NdSc17Ir6O36 (P1) by ML-r2SCANh → formation enthalpy -3.07 eV per atom
YCu3Sc2S6 (P31m), Y_Cu by ML-HSE06 (remark: further charges may be stable) → (0/+1) defect level above the top of the valence band 1.93 eV